- YZn on Si(100), with segregated Pd: ML-r2SCAN specific interfacial energy -0.52 J/m2